Approximate values from a learned model for materials that may not exist (not first-principles results):

CeZnIn2Cu2 [P312]
functional: ML-revTPSS
predicted E_gap: 0.00 eV